Machine-learning estimates for known or invented materials

With ML-r2SCAN meta-GGA, we obtain for Mg3ZrPt4 (Im-3m) a plasma frequency of 6.23 eV.

With ML-r2SCAN+rVV10, we obtain for Ir3Au2Sn2P4 (P-3m1) a plasma frequency of 3.87 eV.